{"formula": "crystalline Nb3TiC4/a-Al2O3 gate stack, with 7 interfacial O atoms per nm²", "xc": "ML-DFT (r2SCAN)", "remark": "a learned potential made the glass", "unrelaxed interfacial separation energy per unit area [J m⁻²]": 1.8}